A fitted model's guesses for known or invented materials (not simulated directly)

Calculations on NiRuCr2O6 (space group R3) with ML-r2SCAN+U and HSE06 yield a largest longitudinal d of 2.4 pC/N.
With ML-r2SCAN meta-GGA, we obtain for TlAuS2 (space group No. 82) a largest longitudinal d of 19.3 pC/N.
Calculations on BaH2SeO2F4 (space group No. 31) with ML-r2SCAN meta-GGA yield a largest longitudinal d of 9.8 pC/N.
Calculations on AgInTeSe (space group No. 24) with ML-r2SCAN+rVV10 and r2SCAN yield a largest longitudinal d of 4.7 pC/N.
Calculations on Ba2(OH)2BrCl (space group P3m1) with ML-r2SCAN and HSE06 yield a largest longitudinal d of 10.2 pC/N.
With ML-r2SCAN meta-GGA, we obtain for Zn2PF (space group No. 33) a largest longitudinal d of 10.7 pC/N.
With ML-r2SCAN+U and HSE06, we obtain for Ge2MnUO6 (space group No. 1) a largest longitudinal d of 25.9 pC/N.
Calculations on CdCaGe2As4 (space group No. 82) with ML-r2SCAN meta-GGA yield a largest longitudinal d of 13.5 pC/N.
With ML-r2SCAN+rVV10 and r2SCAN, we obtain for BaThTiAg2Se4S2 (space group No. 23) a largest longitudinal d of 6.3 pC/N.
With ML-r2SCAN+U and HSE06, we obtain for GaGeCrO6 (space group P42nm) a largest longitudinal d of 3.0 pC/N.
Calculations on Sb2Te3 (space group R3m) with ML-r2SCAN+rVV10 and r2SCAN yield a largest longitudinal d of 17.0 pC/N.
With ML-r2SCAN meta-GGA, we obtain for ZnSnAsF (space group No. 24) a largest longitudinal d of 10.1 pC/N.